* In0.4375Ga0.5625As/Al0.875Ga0.125As on GaAs(001): ML-HSE06 + spin-orbit coupling (remark: this method failed a lab check) valence band offset (In<sub>0.4375</sub>Ga<sub>0.5625</sub>As relative to Al<sub>0.875</sub>Ga<sub>0.125</sub>As) 0.7 eV
* PCuSe<sub>2</sub> in P3m1: ML-HSE06 predicted band gap E<sub>g</sub> 0.9 eV
* amorphous 68HfO<sub>2</sub>·16SrO·9SiO<sub>2</sub>·7ZrO<sub>2</sub>: ML-r²SCAN+rVV10 (remark: a learned potential made the glass) modulus of elasticity 118 GPa
* amorphous Pb65Si35 oxide: ML-r2SCAN (remark: a learned potential made the glass) static k value 15
* ordered Hg<sub>0.75</sub>Cd<sub>0.25</sub>S in I-42m, point defect La<sub>Hg</sub>: ML-HSE06 (remark: further charges may be stable) ε(+/0) − E<sub>v</sub> 0.8 eV
* magnesium orthotitanate in P2<sub>1</sub>/c, point defect F<sub>O</sub>: ML-r²SCAN with HSE06 band edges (remark: further charges may be stable) ε(0/-) − E<sub>v</sub> 5.3 eV
* GdI3 in P-3m1: ML-r2SCAN E<sub>f</sub> -1.6 eV per atom
* film of Ag<sub>3</sub>Hf on a-HfSiO<sub>4</sub>: ML-r2SCAN (remark: a learned potential made the glass) work of adhesion W<sub>ad</sub> for rigid separation 0.7 J/m^2
* SnAuNi<sub>2</sub>Sc<sub>3</sub>Sb<sub>2</sub> in P3m1, point defect V<sub>Au</sub>: ML-HSE06 (remark: further charges may be stable) ε(0/-) − E<sub>v</sub> 0.0 eV
* Mo<sub>2</sub>NdKO<sub>8</sub> in Cm: ML-HSE06 E<sub>f</sub> -2.5 eV per atom
* Ru<sub>4</sub>Sn<sub>2</sub>Ca<sub>18</sub>N<sub>18</sub>O<sub>3</sub> in R-3: ML-r2SCAN plasma frequency 0.7 eV
* PtCu5 in C2/m: ML-r2SCAN predicted band gap E<sub>g</sub> 0.0 eV